Compound  Theory  Remark  Estimated Tauc optical gap [eV]
melt-quenched amorphous Si₂₆Zr₆Te₅₈S₁₀  ML-r²SCAN with HSE06's shift  a learned potential made the glass; this method failed a lab check  1.1
amorphous Hf57Si31La12 oxide  ML-r²SCAN with HSE06's shift  a learned potential made the glass; this method failed a lab check  5.8
melt-quenched amorphous 55SiO₂–29MgO–16GeO₂ (mol%)  ML-r²SCAN with HSE06's shift  a learned potential made the glass; this method failed a lab check  5.4
melt-quenched amorphous 38.9Al₂O₃–50HfO₂–11.1TiO₂ (mol%)  ML-r²SCAN with HSE06's shift  a learned potential made the glass; this method failed a lab check  4.4
melt-quenched amorphous 45.5B₂O₃–19.8Y₂O₃–34.7SiO₂ (mol%)  ML-r²SCAN with HSE06's shift  a learned potential made the glass; this method failed a lab check  6.8
melt-quenched amorphous Ge₃₇In₉Se₅₄  ML-r²SCAN with HSE06's shift  a learned potential made the glass; this method failed a lab check  0.9
amorphous Mo47Hf29Al24 oxide  ML-r²SCAN with HSE06's shift  a learned potential made the glass; this method failed a lab check  4.1
melt-quenched amorphous 48.9ZrO₂–30.4PbO–8.7Bi₂O₃–12TiO₂ (mol%)  ML-r²SCAN with HSE06's shift  a learned potential made the glass; this method failed a lab check  3.4
amorphous Bi36Nb33Ge17Y14 oxide  ML-r²SCAN with HSE06's shift  a learned potential made the glass; this method failed a lab check  3.9
melt-quenched amorphous 36SiO₂–31MgO–18WO₃–15ZrO₂ (mol%)  ML-r²SCAN with HSE06's shift  a learned potential made the glass; this method failed a lab check  4.7
melt-quenched amorphous Ge₂₃Te₅₉S₁₈  ML-r²SCAN with HSE06's shift  a learned potential made the glass; this method failed a lab check  0.7
amorphous Ba77Ge23 oxide  ML-r²SCAN with HSE06's shift  a learned potential made the glass; this method failed a lab check  4.1
melt-quenched amorphous 65.5SiO₂–14.9B₂O₃–19.5ZrO₂ (mol%)  ML-r²SCAN with HSE06's shift  a learned potential made the glass; this method failed a lab check  6.1
melt-quenched amorphous Sn₁₀Te₈₇S₃  ML-r²SCAN with HSE06's shift  a learned potential made the glass; this method failed a lab check  0.3
amorphous Ga53Y25Si22 oxide  ML-r²SCAN with HSE06's shift  a learned potential made the glass; this method failed a lab check  4.6
amorphous Nb92Ge8 oxide  ML-r²SCAN with HSE06's shift  a learned potential made the glass; this method failed a lab check  4.2
melt-quenched amorphous 32.6Sc₂O₃–48.5TiO₂–18.9Y₂O₃ (mol%)  ML-r²SCAN with HSE06's shift  a learned potential made the glass; this method failed a lab check  4.5
amorphous W36In15Se49  ML-r²SCAN with HSE06's shift  a learned potential made the glass; this method failed a lab check  1.7
melt-quenched amorphous Si₄₅S₅₅  ML-r²SCAN with HSE06's shift  a learned potential made the glass; this method failed a lab check  2.6
amorphous Fe16Se84  ML-r²SCAN with HSE06's shift  a learned potential made the glass; this method failed a lab check  1.4
melt-quenched amorphous Sn₂₇Sb₁₅Si₅₈  ML-r²SCAN with HSE06's shift  a learned potential made the glass; this method failed a lab check  0.6
amorphous W52B30Y14Sr4 oxide  ML-r²SCAN with HSE06's shift  a learned potential made the glass; this method failed a lab check  4.4
melt-quenched amorphous 34Nb₂O₅–63.9HfO₂–2Al₂O₃ (mol%)  ML-r²SCAN with HSE06's shift  a learned potential made the glass; this method failed a lab check  4.3
melt-quenched amorphous W₆₀Si₈Sb₇Te₂₅  ML-r²SCAN with HSE06's shift  a learned potential made the glass; this method failed a lab check  2.0
melt-quenched amorphous Si₀.₉₁Zr₀.₀₉O₁.₇₆₉N₀.₁₅₄  ML-r²SCAN with HSE06's shift  a learned potential made the glass; this method failed a lab check  5.4
melt-quenched amorphous 95.8ZrO₂–4.2Y₂O₃ (mol%)  ML-r²SCAN with HSE06's shift  a learned potential made the glass; this method failed a lab check  5.1
melt-quenched amorphous 33.8B₂O₃–42.6SiO₂–13.2Sc₂O₃–10.3ZrO₂ (mol%)  ML-r²SCAN with HSE06's shift  a learned potential made the glass; this method failed a lab check  6.1
amorphous Bi54Ga46 oxide  ML-r²SCAN with HSE06's shift  a learned potential made the glass; this method failed a lab check  3.4
melt-quenched amorphous 45.8ZrO₂–20.5Al₂O₃–33.7GeO₂ (mol%)  ML-r²SCAN with HSE06's shift  a learned potential made the glass; this method failed a lab check  5.3
amorphous In75Fe25 oxide  ML-r²SCAN with HSE06's shift  a learned potential made the glass; this method failed a lab check  2.4
melt-quenched amorphous Ag₃₁Te₄₆Se₂₃  ML-r²SCAN with HSE06's shift  a learned potential made the glass; this method failed a lab check  0.4
melt-quenched amorphous 62.1SiO₂–20Ta₂O₅–17.9Al₂O₃ (mol%)  ML-r²SCAN with HSE06's shift  a learned potential made the glass; this method failed a lab check  5.1